Values estimated by a neural network for real and hypothetical materials (not first-principles results)

With ML-DFT (r2SCAN), we obtain for the (100) surface of orthorhombic NbO(PO4) [Pnma] an ionization energy of 9.0 eV. Calculations on the monoclinic NaTcO4 (101) surface [P2/m] with ML-r²SCAN+rVV10 yield an ionization energy of 7.9 eV. With ML-DFT (r2SCAN), we obtain for the trigonal Na2ThP2 (01-12) surface [P-3m1] an ionization energy of 3.7 eV. With ML-DFT (r2SCAN), we obtain for the trigonal BaSr2TaGa3Si2O14 (10-10) surface [P321] an ionization energy of 6.1 eV. With ML-r²SCAN+rVV10, we obtain for the monoclinic Rb2PbSe2 (11-1) surface [P21/c] an ionization energy of 3.6 eV. Calculations on the rhombohedral Ca3NiCeO6 (10-10) surface [R-3c] with ML-DFT (r2SCAN) yield an ionization energy of 3.9 eV. With ML-DFT (r2SCAN), we obtain for the monoclinic BiP2O6F (100) surface [P21] an ionization energy of 8.1 eV. With ML-DFT (r2SCAN), we obtain for the hexagonal LiCrS2 (10-10) surface [P63mc] an ionization energy of 5.3 eV. With ML-DFT (r2SCAN), we obtain for the triclinic K8Ag8Bi7InCl40 (112) surface [P-1] an ionization energy of 6.4 eV. Calculations on the monoclinic KRbGe2Se2 (11-2) surface [P2/m] with ML-DFT (r2SCAN) yield an ionization energy of 3.6 eV. Calculations on the tetragonal Cs4TeO5 (110) surface [I4] with ML-r²SCAN+rVV10 yield an ionization energy of 2.7 eV. With ML-DFT (r2SCAN), we obtain for the monoclinic ZnGeAsP (010) surface [Cc] an ionization energy of 5.4 eV. With ML-DFT (r2SCAN), we obtain for the (010) surface of orthorhombic FeO(OH) [Pmn21] an ionization energy of 4.9 eV. With ML-DFT (r2SCAN), we obtain for the orthorhombic ZrHf3O8 (130) surface [C222] an ionization energy of 6.4 eV. Calculations on the monoclinic Rb3La2PuS6 (001) surface [C2/m] with ML-r²SCAN+rVV10 yield an ionization energy of 1.6 eV. Calculations on the (0001) surface of WSeS [P-3m1] with ML-r²SCAN+rVV10 yield an ionization energy of 5.4 eV. Calculations on the rhombohedral RbSbO3 (0001) surface [R-3] with ML-r²SCAN+rVV10 yield an ionization energy of 3.8 eV. Calculations on the rhombohedral Cs2Pb3Br8 (20-25) surface [R-3m] with ML-r²SCAN+rVV10 yield an ionization energy of 6.2 eV. Calculations on the triclinic ZrHf4O10 (112) surface [P-1] with ML-DFT (r2SCAN) yield an ionization energy of 7.0 eV. With ML-DFT (r2SCAN), we obtain for the orthorhombic FeSbO3 (110) surface [Cmc21] an ionization energy of 5.7 eV. Calculations on the tetragonal NaCaP (001) surface [P4/nmm] with ML-DFT (r2SCAN) yield an ionization energy of 2.8 eV. With ML-r²SCAN+rVV10, we obtain for the orthorhombic LiInPbSe3 (130) surface [Cmcm] an ionization energy of 5.2 eV. Calculations on the rhombohedral Pb2AcPaSe6 (21-31) surface [R3] with ML-r²SCAN+rVV10 yield an ionization energy of 5.1 eV. Calculations on the tetragonal HgZn3S4 (001) surface [I-42m] with ML-DFT (r2SCAN) yield an ionization energy of 6.0 eV.